glassy (Al$_{2}$O$_{3}$)$_{0.298}$(HfO$_{2}$)$_{0.473}$(La$_{2}$O$_{3}$)$_{0.229}$ | ML-r²SCAN+rVV10 (remark: a learned potential made the glass) | Young's modulus 114 GPa
amorphous As67C14H19 at 2.322 g/cm³ | ML-r²SCAN+rVV10 (remark: a learned potential made the glass) | Young's modulus 71 GPa
glassy Si$_{17}$Te$_{20}$Se$_{63}$ (at.%) | ML-r²SCAN+rVV10 (remark: a learned potential made the glass) | Young's modulus 14 GPa
glassy (SiO$_{2}$)$_{0.641}$(La$_{2}$O$_{3}$)$_{0.105}$(HfO$_{2}$)$_{0.177}$(ZrO$_{2}$)$_{0.077}$ | ML-r²SCAN+rVV10 (remark: a learned potential made the glass) | Young's modulus 79 GPa
amorphous Hf56Al27Ba17 oxynitride with 48% N | ML-r²SCAN+rVV10 (remark: a learned potential made the glass) | Young's modulus 117 GPa
amorphous Si90Ni10 oxide | ML-r²SCAN+rVV10 (remark: a learned potential made the glass) | Young's modulus 68 GPa
amorphous Sn63Al17Zn13In7 oxide | ML-r²SCAN+rVV10 (remark: a learned potential made the glass) | Young's modulus 130 GPa
glassy Ge$_{4}$As$_{26}$S$_{70}$ (at.%) | ML-r²SCAN+rVV10 (remark: a learned potential made the glass) | Young's modulus 13 GPa
glassy Si$_{0.89}$Al$_{0.11}$O$_{0.932}$N$_{0.675}$ | ML-r²SCAN+rVV10 (remark: a learned potential made the glass) | Young's modulus 150 GPa
glassy Al$_{15}$Sb$_{34}$Te$_{30}$S$_{21}$ (at.%) | ML-r²SCAN+rVV10 (remark: a learned potential made the glass) | Young's modulus 26 GPa
amorphous Ge56Y29Bi8Hf7 oxide | ML-r²SCAN+rVV10 (remark: a learned potential made the glass) | Young's modulus 84 GPa
amorphous Zn52Si25In12S11 oxide | ML-r²SCAN+rVV10 (remark: a learned potential made the glass) | Young's modulus 79 GPa
amorphous Nb82Si18 oxide | ML-r²SCAN+rVV10 (remark: a learned potential made the glass) | Young's modulus 62 GPa
glassy Sb$_{44}$Se$_{18}$S$_{38}$ (at.%) | ML-r²SCAN+rVV10 (remark: a learned potential made the glass) | Young's modulus 20 GPa
amorphous Si31B12Se57 | ML-r²SCAN+rVV10 (remark: a learned potential made the glass) | Young's modulus 20 GPa
amorphous B oxynitride with 10% N | ML-r²SCAN+rVV10 (remark: a learned potential made the glass) | Young's modulus 41 GPa